# Predictions of a model fitted to DFT for possibly hypothetical materials

crystal	symmetry	system	functional	result
rhombohedral cesium protactinium uranium oxide (Cs2PaU3O12)	R-3m	-	ML-r2SCAN	estimated Eg 0.64 eV
Ag	Fm-3m	dilute Fe solute	ML-r2SCAN	solution enthalpy referenced to the pure solute element 1.23 eV